Within ML-r2SCANh, Be5H2Se4 (space group I-4) is found to have a formation enthalpy of -0.65 eV per atom.
Pd4Ni3In2Zn4La3 (space group C2, monoclinic) was studied in ML-r²SCAN, where its formation enthalpy equals -0.55 eV per atom.